Calculated results with some random noise added

| formula | symmetry | system | theory | remark | result |
|---|---|---|---|---|---|
| 4H-SiC | - | nearest-neighbor pair of silicon replacing a carbon atom and a Mg_Si substitution | approximate HSE06 | - | energy gain upon Mg_Si(-2) + Si_C(0) → Mg_Si–Si_C(-2) -0.11 eV |
| wurtzite AlN | P63mc | B_Al substitutional defect in the first coordination shell of the Al monovacancy | approximate HSE06 | B_Al–v_Al can rearrange into a lower defect; v_Al can rearrange into a lower defect | fixed-charge binding energy for B_Al(0) + v_Al(-2) → B_Al–v_Al(-2) 0.36 eV |
| bixbyite In2O3 | - | nearest-neighbor pair of hafnium in place of one indium atom and a Ge_In substitution | approximate HSE06 | - | reaction energy gain for Ge_In(+1) + Hf_In(+1) → Ge_In–Hf_In(+2) -0.39 eV |
| wurtzite GaN | - | one Li atom in place of a host Ga atom and one Si atom in place of a host Ga atom side by side | approximate HSE06 | - | complex binding energy for total charge -1 1.31 eV |